Estimated by a model fitted to DFT

[surrogate r2SCAN+rVV10] ScAlN2(100) [wurtzite (11-20)] on AgCu2PS4(010): separation work = 1.13 J m-2
[surrogate r2SCAN+rVV10] Pm-3m TbHg(111) on P63mc Ru7B3(10-10): separation work = 4.06 J m-2
[surrogate r2SCAN+rVV10] I4/mmm Rb2HgO2(110) on R-3m KPrS2(0001): separation work = 0.4 J m-2
[surrogate r2SCAN+rVV10] KBr(110) on Pb2O3(100): separation work = 0.38 J m-2
[surrogate r2SCAN+rVV10] V2C(110) on AlInAs2(100) [zincblende (110)] (remark: this method failed a lab check: work of separation): separation work = 3.3 J m-2
[surrogate r2SCAN+rVV10] ZrS(001) on SnF4(001) (remark: this method failed a lab check: work of separation): separation work = 1.26 J m-2
[surrogate r2SCAN+rVV10] cubic NbN(100) on Cu2CdSiTe4(001) (remark: this method failed a lab check: work of separation): separation work = 1.01 J m-2
[surrogate r2SCAN+rVV10] Cmcm VB(010) on Fm-3m BaSe(100) (remark: this method failed a lab check: work of separation): separation work = 1.34 J m-2
[surrogate r2SCAN+rVV10] Pd(110) on TlInS2(0001) (remark: this method failed a lab check: work of separation): separation work = 1.36 J m-2
[surrogate r2SCAN+rVV10] LaSn3(100) on MgPd(110): separation work = 1.87 J m-2
[surrogate r2SCAN+rVV10] BeO(10−10)/AgMg(110) interface (remark: this method failed a lab check: a work of adhesion's change between two substrates): ideal work of separation (W_sep) = 0.95 J m-2
[surrogate r2SCAN+rVV10] Zr3AlN(010) on PrHg(110): separation work = 2.5 J m-2
[surrogate r2SCAN+rVV10] P41212 Ti5Si4(100) on P63/mmc NbSe2(0001): separation work = 1.92 J m-2
[surrogate r2SCAN+rVV10] Ir(100) on CoGe(100): separation work = 4.13 J m-2
[surrogate r2SCAN+rVV10] NaTaO3(010)/Al(111) interface (remark: this method failed a lab check: a work of adhesion's change between two substrates): ideal work of separation (W_sep) = 0.73 J m-2
[surrogate r2SCAN+rVV10] Au(100) on PrPt2(100): separation work = 2.92 J m-2
[surrogate r2SCAN+rVV10] NbB(111)/AgMg(110) interface (remark: this method has passed no lab check, and failed one on pairs that react): ideal work of separation (W_sep) = 2.62 J m-2
[surrogate r2SCAN+rVV10] P42/n Zr3Si(100) on Pm-3m Cu3Au(110): separation work = 3.59 J m-2
[surrogate r2SCAN+rVV10] Y6WO12(11-20) on RbSmSe2(10-14): separation work = 0.86 J m-2
[surrogate r2SCAN+rVV10] LiZnN(110) on ScAlN2(110) [wurtzite (10-10)]: separation work = 2.37 J m-2
[surrogate r2SCAN+rVV10] RhF3(01-12) on Cs2PtC2(11-20): separation work = 1.4 J m-2
[surrogate r2SCAN+rVV10] LiPd(0001) on YNi2(111): separation work = 3.2 J m-2
[surrogate r2SCAN+rVV10] Co2MnGa(110) on monoclinic Ga2O3(100) (remark: this method failed a lab check: work of separation): separation work = 1.16 J m-2
[surrogate r2SCAN+rVV10] ZrMo2(100) on Gd3NbO7(010) (remark: this method failed a lab check: work of separation): separation work = 2.03 J m-2
[surrogate r2SCAN+rVV10] Pm-3m NdHg(111) on P63/mmc Ru(0001): separation work = 3.14 J m-2
[surrogate r2SCAN+rVV10] Sc5Si3(0001) on Ag2BaSnS4(010) (remark: this method failed a lab check: work of separation): separation work = 2.35 J m-2
[surrogate r2SCAN+rVV10] TaN-terminated Ta2N(11−21)/Ta(110) interface (remark: this method has passed no lab check, and failed one on pairs that react): ideal work of separation (W_sep) = 4.59 J m-2
[surrogate r2SCAN+rVV10] P63/mmc Dy(0001) on Ibam Ti6Ge5(010): separation work = 2.86 J m-2
[surrogate r2SCAN+rVV10] Im-3m Na(110) on P63/mmc Nb2AlC(10-10): separation work = 0.87 J m-2
[surrogate r2SCAN+rVV10] CaF2(110)/Ga(010) interface (remark: this method failed a lab check: a work of adhesion's change between two substrates): ideal work of separation (W_sep) = 0.38 J m-2
[surrogate r2SCAN+rVV10] HoAs(100) on InS(010) (remark: this method failed a lab check: work of separation): separation work = 0.69 J m-2
[surrogate r2SCAN+rVV10] Pa-3 MgSe2(110) on P42/nmc HgI2(001): separation work = 0.23 J m-2